Compound & Space group & Theory & Result \\
\hline
La5Y3 & P4/mmm, #123 & ML-r²SCAN & absorptive part of the interband relative permittivity at 0.5 eV 73 \\
YS2 & P21/c & ML-r2SCAN + spin-orbit coupling & conduction-band spin-splitting constant α 0.0000 eV Å \\